ML-HSE06 gives RbCe(SeO4)2·Li2O (P21/c) an estimated bandgap of 4.2 eV.
ML-HSE06 gives Ga3InTe4 (Pm, no. 6) an estimated bandgap of 1.3 eV.
ML-HSE06 predicts that Rb2BaGeS4 (P212121) has an estimated bandgap of 3.8 eV.
ML-HSE06 predicts that Ca2NaSbSe (P4/mmm, no. 123) has an estimated bandgap of 1.0 eV.
ML-HSE06 predicts that BiS4W (P-6, no. 174) has an estimated bandgap of 0.7 eV.
ML-HSE06 predicts that CaTi6IrRh (Fm-3m) has an estimated bandgap of 0.0 eV.
ML-HSE06 gives CoGaRh4 (F-43m, no. 216) an estimated bandgap of 0.0 eV.
ML-HSE06 gives La2W3O12 (Amm2) an estimated bandgap of 4.5 eV.
ML-HSE06 gives Hf6N20Zr9 (R3, no. 146) an estimated bandgap of 1.9 eV.
ML-GW (G₀W₀@r²SCAN) gives MnGe4O9 (C2) an estimated bandgap of 3.9 eV.
ML-GW (G₀W₀@r²SCAN) predicts that Al2As2BiIn (I-4m2, no. 119) has an estimated bandgap of 1.0 eV.
ML-HSE06 predicts that AgScSe4Zr (Imma, no. 74) has an estimated bandgap of 0.9 eV.
ML-HSE06 gives GeLa6Te5 (R-3c, no. 167) an estimated bandgap of 0.0 eV.
ML-G0W0 with spin-orbit coupling predicts that K3Nb2O9Pa (P-3m1, no. 164) has an estimated bandgap of 4.2 eV.
ML-GW (G₀W₀@r²SCAN) gives Tl2SrO2 (R-3m) an estimated bandgap of 2.8 eV.
ML-DD-RSH-CAM with spin-orbit coupling predicts that V2O5 (Pbam) has an estimated bandgap of 3.8 eV.